Surrogate-model predictions

tetragonal IrO2(100) on top of hexagonal Ti(0001) / estimated r2SCAN+rVV10 / work of separation 7.53 J m-2
cubic YAg(111) on top of rhombohedral Al4C3(0001) / estimated r2SCAN+rVV10 (remark: this method failed a lab check: work of separation) / work of separation 1.52 J m-2